Crystal & Space group & System & Method & Remark & Result \\
\hline
Ga0.875In0.125As/In0.4375Al0.3125Ga0.25As0.25P0.75 heterojunction (substrate: InP(001)) & - & - & ML-HSE06 with spin–orbit coupling & this method failed a lab check & hole barrier from the first layer into the second 0.5 eV \\
AlGaN2(10-10)–MoIr3 interface & - & - & ML-r2SCAN & - & interface energy 2.6 J/m² \\
W2TlScThSe2O14 & P-1, No. 2 & oxygen vacancy (VO) & ML-DD-RSH-CAM & further charges may be stable & transition level above valence band (0/-1) 4.4 eV \\
RbBaInMoO6 & F-43m & - & ML-r2SCAN & - & bulk modulus 154 GPa \\
RbBiSeCl2O3 & P-1 & - & ML-r2SCAN & - & electronic permittivity 3.4 \\
amorphous Hf73Ba27 oxynitride with 69% N & - & - & ML-r²SCAN+rVV10 & a learned potential made the glass & Young's modulus 99 GPa \\
zirconium trisulfide monolayer supported on antimony(01-12) & - & - & ML-r²SCAN+rVV10 with HSE06 band edges & this method failed a lab check & electron barrier 0.1 eV \\
Cr22MoC6 & F-43m, No. 216 & - & ML-r2SCAN & - & plasma frequency 1.2 eV \\
Zr & P6_3/mmc, No. 194 & dilute Zn solute & ML-r2SCAN & - & heat of solution from its element -0.1 eV \\
MnYSiP & P4/nmm, No. 129 & - & ML-r2SCAN & - & predicted band gap 0.0 eV \\
Fe2MgZn6(110) slab & Immm, No. 71 & - & ML-r2SCAN & - & work function 4.1 eV \\
melt-quenched amorphous As-Ge-Te-Se (30 at.% Ge, 20 at.% Te and 12 at.% Se, balance As) & - & - & ML-r²SCAN+rVV10 & a learned potential made the glass & formation energy 0.0 eV/atom \\
Sn2Cd2Be4TeAs2P4 & I4_1/a, No. 88 & - & ML-r2SCAN & - & electronic permittivity 10 \\
indium monoselenide monolayer supported on chromium(100) & - & - & ML-r²SCAN+rVV10 & - & unrelaxed work of separation 5.0 J/m² \\
V2Ni3SbMo2O14 & Cm, No. 8 & - & ML-r²SCAN+U+rVV10 & - & predicted band gap 0.9 eV \\
BeAs2N4 & R-3 & at 300 K & ML-r2SCAN & - & isotopically pure lattice thermal conductivity 43 W/(m K) \\